crystal	space group	theory	transverse sound speed [km/s]
V2MoB6	P6/mmm	ML-r²SCAN	6.10